Machine-learning estimates, not calculations

crystal & theory & work of separation (WoS) [J m⁻²] \\
\hline
I4/mmm TiAl3(112) on Pnma Pd3B(001) & ML-r²SCAN+rVV10 & 3.62 \\